These calculated values have been blurred a little, so none is exact.

Approximate r²SCAN with HSE06 band edges | the YSb/InAlAs2 (001) interface (remark: this method failed a lab check: a barrier's change between two contacts on one III–V crystal; this method failed a lab check: a barrier's change between two nitrides or other such compounds on Si or Ge) | p-type Schottky barrier | 1.32 eV
With the approximate r²SCAN with HSE06 band edges functional, the p-type Schottky barrier for the Sc5Si3/Si (111) interface, with segregated Au (remark: this method failed its lab check) works out to 1.0 eV.
In this work, the p-type Schottky barrier for a RhTe (10-10) contact on Sr2Ta2O7 (010) (remark: this method failed a lab check: a barrier's change between two metals on one substrate) at the approximate r²SCAN+rVV10 with HSE06 band edges level is 2.3 eV.
We report the approximate r²SCAN with HSE06 band edges p-type Schottky barrier for Au2Ga on AlAs(001) (remark: this method failed its lab check) as 0.8 eV.
In approximate r²SCAN with HSE06 band edges, the p-type Schottky barrier associated with ZrSi2 on diamond(001) (remark: this method failed its lab check) is 0.75 eV.
We report the approximate r²SCAN+rVV10 with HSE06 band edges p-type Schottky barrier for monolayer SnO contacted by RuAl (110) (remark: the sheet didn't stay whole; this method failed a lab check: a barrier's change between two contacts, against spectra) as about 1.77 eV.
We report the approximate r²SCAN with HSE06 band edges p-type Schottky barrier for the MgY/diamond (111) interface (remark: this method failed its lab check) as about 0.88 eV.
This section concerns the WIr3/4H-SiC (000-1) interface (remark: this method failed its lab check), whose p-type Schottky barrier in approximate r²SCAN with HSE06 band edges is about 1.13 eV.
If approximate r²SCAN with hybrid band edges is used for the a-Sc0.9Al0.1O1.5/4H-SiC interface (remark: a learned potential made the glass), the resulting hole injection barrier is 2.24 eV.
